Values estimated by a neural network for known or invented materials.

- In12Ni6Bi [Im-3]: ML-r2SCAN enthalpy of formation -0.11 eV/atom
- La₇Cu₆RhO₂₁ [R3̄]: ML-r2SCAN enthalpy of formation -2.28 eV/atom